Surrogate-model predictions

α-quartz SiO2 (space group P3221), Ag on Si's site next to O on Si's site by ML-predicted HSE06 (remark: shallow levels aren't counted) -> transition level above valence band (+2/+1) 0.03 eV
diamond-cubic Ge, substitutional S atom complexed with Cu in an interstitial position by surrogate HSE06 -> binding energy (positive if they attract) (S_Ge(0) + Cu_i(+1) → S_Ge–Cu_i(+1)) 0.79 eV